README: all listed values are machine-learned estimates of what the stated method would give and should not be cited as calculations or measurements. Some random noise has been added.

ML-estimated r2SCAN puts the relaxed adhesion energy (work per area to split the interface, minimized over which surface keeps the impurity) for CuPd(110) deposited over 3.9e14 atoms/cm² of C on delafossite-type PtCoO2(01-12) (remark: not checked against measurements) at 1.49 J/m2.
The ML-estimated r2SCAN result for the best-site segregation energy of the W_i defect at the interface between Re (hcp) and Si(110) (remark: an idealized interface) is -2.2 eV.
For a system consisting of the nearest-neighbour pair of one N atom in place of a host O atom and a single W interstitial in θ-Al2O3, the ML-estimated HSE06 pair dissociation energy (energy needed to split the neutral pair into isolated neutral defects) is 5.4 eV.
The entry for Bi occupying one N site next to the V_N defect in BN (P63/mmc) (remark: all defects neutral) records the ML-estimated HSE06 pair binding energy as about 2.88 eV.
This section concerns the first-neighbour pair formed by Li substituting for Ge and the Sc_Si substitutional defect in SiGe, whose pair binding energy (energy of the isolated neutral defects minus that of the neutral pair) in ML-estimated HSE06 is 2.9 eV.
For the interstitial detachment energy (cost of moving the added interstitial far from the cluster, all species neutral) of B at an interstitial site held at a complex of one vacancy and four S on adjoining lattice sites in Si, ML-estimated HSE06 yields 1.8 eV.
ML-estimated r2SCAN+rVV10 predicts the interfacial work of separation for NbC(001) (rock salt structure) coated with Mo(110), with 7.0 C atoms per square nanometre at the boundary (remark: this method has passed no lab check, and failed one on pairs that react) to be 3.3 J/m2.
Next is AlPO4(10-12) (berlinite structure) covered first with O at an areal density of 7.4 nm^-2 and then with Pb(111) (remark: not checked against measurements), where ML-estimated r2SCAN puts the relaxed work of separation at 0.7 J/m2.
ML-estimated r2SCAN predicts the segregation energy per dopant atom for the Ca5Ge3/SiGe(110) heterointerface hosting an extra Au atom between lattice sites (remark: an idealized interface) to be -3.0 eV.
The entry for In(101)/Sr-ended cubic perovskite-type SrVO3(001) with 8.2 atoms/nm² of B between film and substrate (remark: this method has passed no lab check, and failed one on pairs that react) records the ML-estimated r2SCAN+rVV10 relaxed film-substrate work of separation as 0.9 J/m2.
The overall binding energy for a vacancy with two Ga and one N on neighbouring lattice sites in Si (remark: all defects neutral), according to ML-estimated HSE06, is 5.1 eV.
Question: For the interface between Ga(010) and rutile-type MgF2(100) containing B at an areal density of 8.9 nm^-2 (remark: not checked against measurements), what is the work of separation (relaxed separated slabs minus the joined interface, per unit area, with the impurity on its preferred side) in ML-estimated r2SCAN? Answer: 0.06 J/m2.
As for Na at an interstitial site trapped by the vacancy-centred C2V cluster in silicon, the interstitial binding energy (relative to the existing neutral cluster and a distant neutral interstitial, positive if bound) with ML-estimated HSE06 comes out at 3.7 eV.
